Machine-learning estimates for possibly hypothetical materials.

NbV3TeW3O20 (P2_13); ML-r2SCAN+U (remark: without LO-TO splitting); highest optical phonon frequency at Γ: 1092 cm-1
amorphous S69Al22Ta9 oxynitride with 15% N; ML-DFT-r2SCAN (remark: a learned potential made the glass); estimated bandgap with tail states: 3.03 eV
AgAuS4 (P2/c); ML-DFT-r2SCAN; high-frequency dielectric constant ε_∞ (r2SCAN): 12.8
bilayer HfNBr; ML-r2SCAN+rVV10 (remark: this method failed a lab check); separation work: 0.254 J/m^2